Estimates for ideal, clean interfaces

We ran ML-r2SCAN+rVV10 on Pbcm PbO (100) with a F-43m CdTe (111)B overlayer and found that its work of separation is 0.3 J/m².

When Fm-3m TiC(100) on I4/m Ba2CaWO6(110) is calculated with ML-r2SCAN+rVV10 (remark: this method failed a lab check: work of separation), the work of separation is 2 J/m².

When Fm-3m RbF (100) with a Fd-3m LiZn (100) overlayer is calculated with ML-r2SCAN+rVV10 (remark: this method failed a lab check: work of separation), the work of separation is 0.5 J/m².

When Pmc21 AlInN2(010) [wurtzite (10-10)] on R-3c IrF3(01-12) is calculated with ML-r2SCAN+rVV10, the work of separation is 1.7 J/m².

We ran ML-r2SCAN+rVV10 on P42/mnm TiO2 (100) with a C2/m TaSb2 (20-1) overlayer (remark: this method failed a lab check: work of separation) and found that its work of separation is 0.4 J/m².

When P21/c MoO2 (10-1) with a P-421c Pd4S (110) overlayer is calculated with ML-r2SCAN+rVV10, the work of separation is 1.5 J/m².

We ran ML-r2SCAN+rVV10 on I4/mmm Cs2HgO2(001) on P4/nmm BaHI(001) and found that its work of separation is 0.2 J/m².

When Pnma Ca2GeO4 (100) with a Fm-3m Th (100) overlayer is calculated with ML-r2SCAN+rVV10 (remark: this method failed a lab check: work of separation), the work of separation is 1 J/m².